Learned estimates of DFT results for materials that may not exist

formula  symmetry  method  result
LiSeSO3F3  P21/c  ML-r²SCAN+rVV10  distance to the next valence band 0.001 eV
Cs2TlYS3  P-1  ML-r²SCAN+rVV10  Young's modulus 20.9 GPa